Estimated by a model fitted to DFT

- baddeleyite (ZrO2), copper atom at an interstitial site beside a La_Zr substitution: ML-HSE06 (remark: shallow levels aren't counted) transition level below conduction band (+1/0) 2.67 eV
- HfZrO4 [Pc], Sc_Hf-Te_O pair, an ordered alloy: ML-estimated HSE06 (remark: shallow levels aren't counted) +7/+5 transition level relative to the CBM (downward) 4.84 eV